Predictions of a model fitted to DFT for possibly hypothetical materials

Calculations on WPt12Cu3 in P4/mmm with ML-r2SCAN yield a magnitude of the spin polarisation P at the Fermi energy of 2.2 %.
Calculations on CaCr2Sb2 in I4/mmm with ML-r2SCAN yield an average phonon frequency of 137 1/cm.
Calculations on Y2Ni3Ga4Al in P-4m2 with ML-r2SCAN yield an imaginary part of the interband dielectric function at 3 eV of 10.6.
Calculations on Pd5Pt5Mn2 in C2/m with ML-r2SCAN yield an imaginary part of the interband dielectric function at 1.5 eV of 32.6.
With ML-r2SCAN, we obtain for TiSrIr6 in P4/mmm a ρλ along the worst axis of 13.3 ×10⁻¹⁶ Ω m².
With ML-r2SCAN, we obtain for ordered Cd0.5Zn0.5S in P-4m2 a highest figure of merit for piezoelectric energy harvesting of 0.94 GPa.
Calculations on Tl2AgCoI6 in P-1 with ML-HSE06 yield an estimated Eg (direct) of 1.37 eV.
Calculations on Mg8NiGe4PtAu4 in I4/mmm with ML-r2SCAN yield a Debye temperature TD of 245 K.